{"compound": "C10H12MnN2O6", "space_group": "C2/c", "method": "ML-HSE06 hybrid DFT", "predicted bandgap energy [eV]": 3.43}
{"compound": "Pb35Ge6Sb7Al52 glass", "method": "ML-r2SCAN+rVV10", "remark": "a learned potential made the glass", "tensile modulus [GPa]": 49.6}